Surrogate-model predictions

- BN [F-43m], Nb on B's site next to a vacancy of B: estimated HSE06 (remark: shallow levels aren't counted) transition level above valence band (-2/-3) 5.57 eV
- hexagonal GaN, B_Ga-Si_N complex: ML-HSE06 pair binding energy (B_Ga(0) + Si_N(+1) → B_Ga–Si_N(+1)) 1.4 eV
- CoSi2 [Fm-3m], As_Si-V_Si pair, fluorite-type: ML-estimated r2SCAN activation energy for migration 1.9 eV
- ZrO2, interstitial Pd atom in charge state +3, monoclinic: surrogate HSE06 kinetic barrier to long-range diffusion 3.24 eV
- rutile SnO2, Li on the Sn sublattice next to F occupying one O site: ML-predicted HSE06 charge-conserving binding energy for F_O(+1) + Li_Sn(-1) → F_O–Li_Sn(0) 1.44 eV
- SiO2, Te_O with a neighbouring V_O, q = 0, α-quartz: ML-predicted r2SCAN hopping barrier for long-range diffusion 4.93 eV
- Ga2O3 [C2/m], Mn_i^0, β-phase: ML-predicted r2SCAN kinetic barrier to long-range diffusion 0.09 eV
- HfO2, P_O + V_O complex in charge state -1, monoclinic: ML-predicted r2SCAN migration barrier 3.1 eV
- c-Si, substitutional platinum on the silicon sublattice next to a manganese atom at an interstitial site: estimated HSE06 binding energy (positive if they attract) (Pt_Si(-1) + Mn_i(0) → Pt_Si–Mn_i(-1)) 1.46 eV
- 4H-SiC, first-neighbour pair formed by the F_C substitutional defect and substitutional Te on the C site: ML-HSE06 (remark: shallow levels aren't counted) thermodynamic +3/+2 level above the valence band 1.85 eV
- C, Fe_C bound to a nearest-neighbour C vacancy in charge state 0, diamond-cubic: surrogate r2SCAN diffusion barrier 7.82 eV
- bixbyite Sc2O3, Nb on Sc's site next to a vacancy of O: estimated HSE06 (remark: shallow levels aren't counted) energy of the +2/+1 transition above the valence band top 3.71 eV